Surrogate-model predictions

sinoite (Si2N2O), defect pair of a Ga-on-Si substitution and the H interstitial by estimated HSE06 → binding energy (positive if they attract) (Ga_Si(-1) + H_i(-1) → Ga_Si–H_i(-2)) -0.61 eV